# Learned estimates of DFT results (not calculations)

Calculations on the point defect Si_B in cubic boron monoarsenide in F-43m (in the growth that favours it most) with ML-r2SCAN with HSE06 band edges (remark: further charges may be stable) yield a formation energy for EF in the middle of the band gap of 1.81 eV.
Calculations on the point defect Tl_Pb in monoclinic Pb2Ti3O8 in C2/m (in the growth that favours it most) with ML-r2SCAN+rVV10 with HSE06 band edges (remark: further charges may be stable) yield a formation energy for EF in the middle of the band gap of -0.02 eV.
Calculations on interstitial Ir in Y3InTe6 in C2/m with an ML model of the study of a defect (r2SCAN, against HSE06's band edges) (remark: further charges may be stable) yield a formation energy of the defect with the Fermi level at mid-gap, under growth conditions that favour it of 1.55 eV.
With an ML model of the study of a defect (r2SCAN, against HSE06's band edges), we obtain for the point defect V_Ta in monoclinic AcLa3Ta6Ir2O24 in P2_1 (remark: further charges may be stable) a formation energy of the defect with the Fermi level at mid-gap, under growth conditions that favour it of 0.56 eV.
Calculations on the point defect Ti_i in tetragonal dibarium titanate in P4_322 with an ML model of the study of a defect (r2SCAN, against HSE06's band edges) (remark: further charges may be stable) yield a formation energy of the defect with the Fermi level at mid-gap, under growth conditions that favour it of -0.98 eV.
Calculations on the point defect H_i in tetragonal InAl2Sb3 in P-4m2 (in the growth that favours it most) with ML-r2SCAN+rVV10 with HSE06 band edges (remark: further charges may be stable) yield a formation energy for EF in the middle of the band gap of 1.58 eV.
Calculations on the point defect V_In in cubic ordered In0.75Ga0.25P in I-43m (in the growth that favours it most) with ML-r2SCAN with HSE06 band edges (remark: further charges may be stable) yield a formation energy for EF in the middle of the band gap of 2.66 eV.
With an ML model of the study of a defect (r2SCAN, against HSE06's band edges), we obtain for the point defect H_i in orthorhombic magnesium heptaboride in Imma (remark: further charges may be stable) a formation energy of the defect with the Fermi level at mid-gap, under growth conditions that favour it of 1.02 eV.
With ML-r2SCAN with HSE06 band edges, we obtain for Na on the Pu site in Na4Pu3S10YZn2 in No. 59 (in the growth that favours it most) (remark: further charges may be stable) a formation energy for EF in the middle of the band gap of 0.22 eV.
Calculations on the point defect Na_As in monoclinic NaAs in P2_1/c (in the growth that favours it most) with ML-r2SCAN with HSE06 band edges (remark: further charges may be stable) yield a formation energy for EF in the middle of the band gap of 1.52 eV.
With ML-r2SCAN+rVV10 with HSE06 band edges, we obtain for the point defect O_Te in tetragonal AgMg2AlTe4 in I-42m (in the growth that favours it most) (remark: further charges may be stable) a formation energy for EF in the middle of the band gap of 2.60 eV.
Calculations on the point defect Na_i in cubic NaNpF6 in Fm-3m (in the growth that favours it most) with ML-r2SCAN with HSE06 band edges (remark: further charges may be stable) yield a formation energy for EF in the middle of the band gap of -0.35 eV.
Calculations on the point defect Nd_Hg in monoclinic Ag2HgSe2 in P2_1/c (in the growth that favours it most) with ML-r2SCAN+rVV10 with HSE06 band edges (remark: further charges may be stable) yield a formation energy for EF in the middle of the band gap of 1.22 eV.
Calculations on the point defect As_O in monoclinic gallium sesquioxide in C2/m (in the growth that favours it most) with ML-r2SCAN with HSE06 band edges (remark: further charges may be stable) yield a formation energy for EF in the middle of the band gap of 2.97 eV.
Calculations on the point defect Er_Y in orthorhombic Sr2GaYSe5 in Cmc2_1 (in the growth that favours it most) with ML-r2SCAN+rVV10 with HSE06 band edges (remark: further charges may be stable) yield a formation energy for EF in the middle of the band gap of 0.00 eV.
With an ML model of the study of a defect (r2SCAN+rVV10, against HSE06's band edges), we obtain for the point defect C_As in monoclinic nitryl hexafluoroarsenate in C2/m (remark: further charges may be stable) a formation energy of the defect with the Fermi level at mid-gap, under growth conditions that favour it of 2.58 eV.
Calculations on the point defect Al_Ge in orthorhombic magnesium metagermanate in Cmcm with an ML model of the study of a defect (r2SCAN, against HSE06's band edges, with one trapped carrier's self-interaction removed) (remark: further charges may be stable) yield a formation energy of the defect with the Fermi level at mid-gap, under growth conditions that favour it of 0.20 eV.
With ML-r2SCAN+rVV10 with HSE06 band edges, we obtain for the point defect Al_Mg in orthorhombic CuMg2AlS4 in Pmn2_1 (in the growth that favours it most) (remark: further charges may be stable) a formation energy for EF in the middle of the band gap of 0.57 eV.
With ML-r2SCAN with HSE06 band edges, we obtain for P on O's site in Ga2GeO5 in Cmcm (in the growth that favours it most) (remark: further charges may be stable) a formation energy for EF in the middle of the band gap of 3.36 eV.
With ML-r2SCAN with HSE06 band edges, we obtain for Tm on Sr's site in Ra5SrO6 in P21 (in the growth that favours it most) (remark: further charges may be stable) a formation energy for EF in the middle of the band gap of -0.88 eV.
With an ML model of the study of a defect (r2SCAN, against HSE06's band edges), we obtain for interstitial H in Ag2Al2TeS3 in C2 (remark: further charges may be stable) a formation energy of the defect with the Fermi level at mid-gap, under growth conditions that favour it of 1.57 eV.
With ML-r2SCAN with HSE06 band edges, we obtain for the point defect V_S in orthorhombic ScS2 in Pnma (in the growth that favours it most) (remark: further charges may be stable) a formation energy for EF in the middle of the band gap of 0.49 eV.
With ML-r2SCAN+rVV10 with HSE06 band edges, we obtain for the point defect I_Te in orthorhombic Ag2GeTe2S in Cmc2_1 (in the growth that favours it most) (remark: further charges may be stable) a formation energy for EF in the middle of the band gap of 1.08 eV.
With ML-r2SCAN with HSE06 band edges, we obtain for interstitial F in CsUSe2F in P21/m (in the growth that favours it most) (remark: further charges may be stable) a formation energy for EF in the middle of the band gap of 0.78 eV.
Calculations on Cl on O's site in YOBr in P4/nmm (in the growth that favours it most) with ML-r2SCAN+rVV10 with HSE06 band edges (remark: further charges may be stable) yield a formation energy for EF in the middle of the band gap of 0.32 eV.
Calculations on Ni on Sn's site in Ag2HgSnSe3S in Cm (in the growth that favours it most) with ML-r2SCAN with HSE06 band edges (remark: further charges may be stable) yield a formation energy for EF in the middle of the band gap of 1.54 eV.
Calculations on interstitial Pd in SiGeSN2 in Cmc21 with an ML model of the study of a defect (r2SCAN, against HSE06's band edges) (remark: further charges may be stable) yield a formation energy of the defect with the Fermi level at mid-gap, under growth conditions that favour it of 3.02 eV.
Calculations on the point defect Cl_i in rhombohedral As2Te2S in R-3m with an ML model of the study of a defect (r2SCAN+rVV10, against HSE06's band edges) (remark: further charges may be stable) yield a formation energy of the defect with the Fermi level at mid-gap, under growth conditions that favour it of 1.69 eV.
Calculations on the point defect Pd_Ga in tetragonal AgMg2GaTe4 in I-42m with an ML model of the study of a defect (r2SCAN+rVV10, against HSE06's band edges) (remark: further charges may be stable) yield a formation energy of the defect with the Fermi level at mid-gap, under growth conditions that favour it of 1.66 eV.
With ML-r2SCAN with HSE06 band edges, we obtain for the point defect Cl_i in orthorhombic C14H9CuN6S in Ama2 (in the growth that favours it most) (remark: further charges may be stable) a formation energy for EF in the middle of the band gap of 1.78 eV.
Calculations on C on O's site in LaTaO4 in P21/c with an ML model of the study of a defect (r2SCAN, against HSE06's band edges) (remark: further charges may be stable) yield a formation energy of the defect with the Fermi level at mid-gap, under growth conditions that favour it of 2.40 eV.